Estimates, from a fitted model

Near room temperature, the ML-estimated dielectric constant ε_∞ of Ca2ZrHBrN2 is 4.91.